Estimates only: a machine-learned model predicted what each named method would give, and no value below is a calculation or measurement. Some random noise has been added.

The surrogate r2SCAN+rVV10 result for the relaxed separation energy per unit area of Pd (001) bonded to HfO2 (111) (baddeleyite structure) with F at a coverage of 0.92 ML in between (remark: this method failed a lab check: a work of adhesion's change between two substrates) is 1.5 J/m2.
Next is a W–Sn defect pair (W(i)–Sn(B)) in hexagonal boron nitride, where surrogate HSE06 hybrid DFT puts the binding energy Eb (neutral pair from neutral constituents, > 0 is attractive) at about 1.8 eV.
At the surrogate HSE06 hybrid DFT level, the binding energy (positive if they attract) (between neutral defects) for Pt on Sc's site next to Ru on Sc's site in cubic Sc2O3 (Ia-3) is -0.1 eV.
At the surrogate HSE06 hybrid DFT level, the complex binding energy for neutral pair from neutral constituents (energy cost of separating the pair) for Ca on Si's site next to interstitial Pt in diamond cubic Si (Fd-3m) is 2.85 eV.
Entry for N substituting for Si at the WGe2/Si (110) interface (remark: an idealized interface): surrogate r2SCAN meta-GGA interface segregation energy (referenced to the dopant inside the semiconductor, negative if the best interface site attracts it) = -2.0 eV.
The surrogate HSE06 hybrid DFT number for the pair dissociation energy (energy needed to split the neutral pair into isolated neutral defects) of the nearest-neighbour configuration of the As_S substitutional defect and one O atom in place of a host S atom in 1L WS2 is about 0.2 eV.
The surrogate HSE06 hybrid DFT prediction for the binding energy (positive if they attract) (between neutral defects) of the sulfur–cobalt complex (S$_{O}$–Co$_{Ga}$) in monoclinic Ga$_2$O$_3$ is 1.21 eV.
Question: For an extra vanadium atom between lattice sites at the interface of Si (110) with an overlayer of Mo3Si (remark: an idealized interface), what is the interfacial dopant segregation energy in surrogate r2SCAN meta-GGA? Answer: about -2.3 eV.
With exchange and correlation described by surrogate r2SCAN+rVV10, the interfacial work of separation (both surfaces relaxed, impurity retained by the one that binds it more strongly) for Au (111) deposited over O at a coverage of 0.56 ML on KCl (001) (rock salt structure) (remark: this method failed a lab check: a work of adhesion's change between two substrates) is about 0.33 J/m2.
The surrogate r2SCAN meta-GGA number for the best-site segregation energy (interface minus semiconductor interior) of the Ni2Si/SiGe (001) interface with one Fe atom in an interstitial position (remark: an idealized interface) is about -2.0 eV.
Density functional theory with surrogate HSE06 hybrid DFT puts the E$_b$ (neutral pair from neutral constituents, positive if bound) for the zirconium–carbon complex (Zr$_\text{Si}$–C$_\text{Si}$) in zincblende Si$_{0.5}$Ge$_{0.5}$ (ordered mixed crystal) at 0.7 eV.
For substitutional Bi on the Si site at the buried interface of NbPt2-covered Si (111) (remark: an idealized interface), we find the surrogate r2SCAN meta-GGA segregation energy to be -1.7 eV.
If you need the segregation energy (dopant energy at the best interface site minus that inside the semiconductor) for substitutional As at the Ga/Si (001) interface (remark: an idealized interface), surrogate r2SCAN meta-GGA gives -1.1 eV.
With exchange and correlation described by surrogate r2SCAN meta-GGA, the impurity-modified work of separation for the NiAl (110)/Sc2O3 (110) (bixbyite structure) stack with Mg at 0.42 monolayer coverage between the layers (remark: not checked against measurements) is about 1.3 J/m2.
The surrogate r2SCAN+rVV10 prediction for the separation energy per unit area (after relaxation, impurity kept on the side that minimizes the energy) of NaF (001) (rock salt structure) covered first with 2.1 atoms/nm² of O and then with Ir (001) (remark: this method failed a lab check: a work of adhesion's change between two substrates) is 0.5 J/m2.
Note that the surrogate HSE06 hybrid DFT binding energy (positive if they attract) (between neutral defects) for Hf(Ge)-Sb(O) in α-quartz germanium(IV) oxide is -0.9 eV.
The surrogate r2SCAN meta-GGA separation energy per unit area (after relaxation, impurity kept on the side that minimizes the energy) for the Au (111)-on-NbN (001) (rock salt structure) interface carrying Zr at a coverage of 1/2 ML (remark: not checked against measurements) is 2.3 J/m2.
Property: E$_b$ (> 0 is attractive) for neutral pair from neutral constituents; system: a substitutional In impurity at the Al site adjacent to a Ru interstitial in theta-Al$_2$O$_3$; surrogate HSE06 hybrid DFT value: 0.9 eV.
